Estimates, from a fitted model

# ML-estimated fundamental gap [eV]; ML-estimated rigidity modulus [GPa]; ML-estimated formation energy [eV/atom]; ML-estimated θ_D [K]; ML-estimated volume modulus [GPa]
Al0.5B0.5N 6.08 179 -1.38 1100 260
Cd2 Cl7 Co3 H29 N7 O7 3.48 12.7 -0.80 320 26
Cu0.01Bi1.9Ga0.1Se3 0.68 17.6 -0.33 170 40
O2 Sb2 Sr2 Te3 1.09 19.8 -1.48 190 36
YbZnAsO 1.28 38.3 -1.81 270 90
Ge2 K1 N3 3.29 82 -0.39 560 140
Co3 Mo3 O24 Sr8 Te2 1.88 47.0 -2.41 370 120
VAsRu 0.45 65 -0.43 350 170
Br6 Na1 Rb2 Sc1 (Fm-3m, no. 225) 4.11 9.7 -2.03 170 17
As1 Cd1 Ga1 Se1 1.36 27.9 -0.54 250 63
Ag3 F1 O4 Te1 2.04 11.8 -0.81 170 72
Ca2Bi2O6F 2.50 49.3 -2.11 350 110
Na0.467K0.467Li0.0647Ag0.0013NbO3 3.43 59 -2.73 480 130
K6Na2Te3I20 1.52 5.4 -0.88 110 13
Er2ZnO4 (Fd-3m) 4.69 65 -3.32 400 150
Cs2.91K0.09Sb 1.37 5.5 -0.54 110 12
Lu0.57Tm0.43VO4 (I41/amd, no. 141) 3.65 55 -3.15 410 140
K2Hg3O3.88Se0.12 (Ibam, no. 72) 2.32 15.3 -0.93 170 42
Al3 Cs3 Ge7 Se20 2.34 12.3 -0.75 180 22
Cr1 Cs1 Mn1 Se3 1.17 14.4 -1.01 180 26
Ag2.91Na0.09AsO4 1.83 13.7 -0.84 200 75
As1 Os1 Se1 (P21/c, no. 14) 0.98 109 -0.36 390 150
Ag6 Co4 O17 P4 3.15 25.6 -1.63 300 80
Na0.1K0.9F 10.34 16.6 -2.95 330 33
RbScFeTe3 0.67 13.6 -0.98 170 23
K2 Pd1 S2 1.72 19.1 -1.07 260 39
S3 Sb1 Y3 1.18 33.9 -2.03 300 63
Na2 S1 Sn1 Te3 Zn1 1.14 9.6 -0.69 170 25
In1 K1 S8 Te3 (P-1, no. 2) 1.88 11.2 -0.34 180 20
Ho1 In3 S6 1.19 28.3 -1.14 270 72
Y2Fe0.92Sc0.08CoO6 1.54 83 -2.79 510 180
K2Mn0.2Cd0.8Se2O6 3.85 21.0 -1.49 290 44